Surrogate-model predictions

{"formula": "4H-SiC", "sg": "P63mc", "case": "Be on C's site next to interstitial O", "xc": "estimated HSE06", "binding energy (positive if they attract) (Be_C(+1) + O_i(+1) → Be_C–O_i(+2)) [eV]": 3.11}
{"formula": "HfO2", "sg": "Pca21", "case": "N on O's site next to interstitial Cr", "xc": "ML-HSE06", "binding energy (positive if they attract) (Fermi level at mid-gap) [eV]": 1.15}